Formula & Theory & Electron barrier [eV] \\
\hline
CuZn(110) on MgCO3(10−14) (calcite structure) & ML-r²SCAN+rVV10 with HSE06 band edges & 2.85 \\
Na (110)/La$_{2}$SiO$_{5}$ ($\bar{1}$01) & ML-r²SCAN+rVV10 with HSE06 band edges & 1.47 \\
Ni (111)/Li$_{2}$O (111) & ML-r²SCAN+rVV10 with HSE06 band edges & 5.03 \\
Hf (0001)/brookite-structured TiO$_{2}$ (110) & ML-r²SCAN+rVV10 with HSE06 band edges & 0.21 \\
Pt (111)/Y$_{2}$O$_{3}$ (110) & ML-r²SCAN+rVV10 with HSE06 band edges & 3.10 \\
Ni(001) on MgTiO3(10−14) (ilmenite structure) & ML-r²SCAN+rVV10 with HSE06 band edges & 1.23 \\
Ce (001)/V$_{2}$O$_{5}$ (001) & ML-r²SCAN+rVV10 with HSE06 band edges & 0.37 \\
CuAu (101)/Al$_{2}$SiO$_{5}$ (001) & ML-r²SCAN+rVV10 with HSE06 band edges & 3.89 \\